Estimated by a model fitted to DFT

Formula	Theory	Remark	Work of separation [J/m2]
P21/c LaTaO4(100) on I4mm BaSrTi2O6(100) [perovskite (110)]	ML-estimated r2SCAN+rVV10	-	1.33
HfW2 (110)/RuAl (110)	ML-estimated r2SCAN+rVV10	-	4.93
SrO (100)/Cs2S3 (010)	ML-estimated r2SCAN+rVV10	-	0.29
ThSe (100)/LuMg (100)	ML-estimated r2SCAN+rVV10	-	1.53
Cu3Au (110)/AlInAs2 (100) [zincblende (110)]	ML-estimated r2SCAN+rVV10	this method failed a lab check: work of separation	1.67
F-43m GaP(100) on I4mm BaSrTi2O6(110) [perovskite (100)]	ML-estimated r2SCAN+rVV10	-	1.38
Fm-3m PtIn2(111) on P63/mmc NiAs(10-10)	ML-estimated r2SCAN+rVV10	-	1.36
ScAl3 (110)/Ta (110)	ML-estimated r2SCAN+rVV10	-	3.53
HfGe2 (010)/LaS (100)	ML-estimated r2SCAN+rVV10	-	1.96
RbLuSe2 (10-14)/Rb2ZnCl4 (010)	ML-estimated r2SCAN+rVV10	-	0.42
Zr3AlN (010)/TbHg (110)	ML-estimated r2SCAN+rVV10	-	2.97
Sb (0001)/BaO (110) stack	ML-estimated r2SCAN+rVV10	this method failed a lab check: a work of adhesion's change between two substrates	0.7
Fd-3m SrPd2(110) on Pm-3m Sc3InN(110)	ML-estimated r2SCAN+rVV10	-	2.6
Fd-3m LiZn(110) on Pnma Pd3B(010)	ML-estimated r2SCAN+rVV10	-	3.01
Cu3Au (110)/Rh (111)	ML-estimated r2SCAN+rVV10	-	3.54
MgCl2 (0001)/BeO (0001)A	ML-estimated r2SCAN+rVV10	-	0.28
Pd (111)/Ti2N (101) stack	ML-estimated r2SCAN+rVV10	this method has passed no lab check, and failed one on pairs that react	4.1
SrSnO3 (010)/Sb2Se3 (100)	ML-estimated r2SCAN+rVV10	-	0.44
Nb (110)/MgB4 (100)	ML-estimated r2SCAN+rVV10	this method failed a lab check: work of separation	3.17
Co2FeAl (100)/Ru (10-10)	ML-estimated r2SCAN+rVV10	-	4.98
Pd (001)/Li2O (111) stack	ML-estimated r2SCAN+rVV10	this method failed a lab check: a work of adhesion's change between two substrates	0.99
ScNi2 (100)/Ca2Ta2O7 (100)	ML-estimated r2SCAN+rVV10	this method failed a lab check: work of separation	1.25
MnSb (10-10)/LiBr (100)	ML-estimated r2SCAN+rVV10	this method failed a lab check: work of separation	0.22
LaCu2 (0001)/Cu3Au (100)	ML-estimated r2SCAN+rVV10	-	3.1
Al (001)/ZrC (110) stack	ML-estimated r2SCAN+rVV10	this method has passed no lab check, and failed one on pairs that react	4.06
Ta2C (01-11)/PrCd (110)	ML-estimated r2SCAN+rVV10	-	2.47
Ru (0001)/Nb3Al2C (110)	ML-estimated r2SCAN+rVV10	-	4.52
VH2 (110)/tetragonal MoO2 (001)	ML-estimated r2SCAN+rVV10	-	2.46
Au (110)/Ga2AsP (112) [zincblende (110)]	ML-estimated r2SCAN+rVV10	this method failed a lab check: work of separation	1.43
ZrTe3 (001)/K3As (0001)	ML-estimated r2SCAN+rVV10	this method failed a lab check: work of separation	0.57
Nb (110)/tetragonal PbTiO3 (100)	ML-estimated r2SCAN+rVV10	this method failed a lab check: work of separation	2.51
Fm-3m ZrN(100) on Fm-3m LaBi(100)	ML-estimated r2SCAN+rVV10	-	1.28